According to ML-DFT (r2SCAN), a film of Tc3Ta on HfO2 (remark: a learned potential made the glass; this method failed a lab check) has an effective work function of the metal on the dielectric of 3.98 eV.